Neural-network predictions for real and hypothetical materials.

According to ML-HSE06 on a learned potential's paths, migration of the Gd vacancy in GdSbO4 (I4_1/amd, no. 141) (ion charge: 3, path: the easiest) has an E_mig of 2.59 eV.